Crystal; Space group; Case; Theory; Antisite pair formation energy (nearby sites) [eV]
Ba4La5Y2Bi5Sb4; Ibam; Bi and Ba on each other's sites, charge: 0; ML-DFT (r2SCAN); 3.28
Al3Co20B6; Fm-3m; single Al ↔ Co site swap, charge: 0; ML-DFT (r2SCAN); 0.20
ordered Mg0.75Cd0.25S; P-43m; single Cd ↔ Mg site swap, charge: 0; ML-r2SCAN+rVV10; -0.03
CaZrGe; I4/mmm; Ca and Zr on each other's sites, charge: 0; ML-DFT (r2SCAN); 0.92
Sr2SnO4; Pbam; Sr and Sn on each other's sites, charge: 0; ML-DFT (r2SCAN); 2.43
AlMn2TiC2; P6_3/mmc; single Mn ↔ Ti site swap, charge: 0; ML-DFT (r2SCAN); 1.62
hexagonal calcium monoaluminate; -; single Ca ↔ Al site swap, charge: 0; ML-DFT (r2SCAN); 2.96
Ga3MnRh3Si2; P-62m; single Ga ↔ Si site swap, charge: 0; ML-DFT (r2SCAN); 0.04
AlZn2AsO6; C2/c; single As ↔ Al site swap, charge: 0; ML-DFT (r2SCAN); 1.45
Ti4O3N2; P4/nmm; single N ↔ Ti site swap, charge: 0; ML-DFT (r2SCAN); 7.91
SnFeSc; F-43m; single Sn ↔ Fe site swap, charge: 0; ML-DFT (r2SCAN); 1.52
MgHo2RaO5; P4/mbm; single Ra ↔ Ho site swap, charge: 0; ML-DFT (r2SCAN); 2.97
Sn2O3 (ditin trioxide); Pnma; single O ↔ Sn site swap, charge: 0; ML-r2SCAN+rVV10; 7.80
ordered ZnSe0.8Te0.2; R3m; single Te ↔ Se site swap, charge: 0; ML-DFT (r2SCAN); -0.14
Cu3P3S4Se2; C2; Cu and P on each other's sites, charge: 0; ML-r2SCAN+rVV10; 1.96
BaSb2O6 (barium metaantimonate); Fddd; single Ba ↔ Sb site swap, charge: 0; ML-DFT (r2SCAN); 6.62
Zr3Al2B2; Cmmm; Al and B on each other's sites, charge: 0; ML-DFT (r2SCAN); 2.40
BeFeSi2; Fm-3m; single Be ↔ Si site swap, charge: 0; ML-DFT (r2SCAN); 0.07
Ca2PtAl; R3m; Pt and Ca on each other's sites, charge: 0; ML-DFT (r2SCAN); 3.14
GaAgP2S6; Pbca; single P ↔ S site swap, charge: 0; ML-r2SCAN+rVV10; 3.06
GaCr4MnSi3B; Cm; single Ga ↔ Mn site swap, charge: 0; ML-DFT (r2SCAN); 1.30
Zr3TaN4; P-6m2; Ta and Zr on each other's sites, charge: 0; ML-DFT (r2SCAN); -0.09
GaCo3; P6_3/mmc; single Ga ↔ Co site swap, charge: 0; ML-DFT (r2SCAN); 0.46
Fe2LaGe2; I4/mmm; single Fe ↔ Ge site swap, charge: 0; ML-DFT (r2SCAN); 2.13